Approximate values from a learned model for real and hypothetical materials (not simulated directly).

compound, symmetry, system, theory, ionisation energy [eV]
MnHf2O6, #58, (11-1) facet, ML-r2SCAN, 6.86
LiCuGa2O4, #164, (0001) facet, ML-r2SCAN, 3.31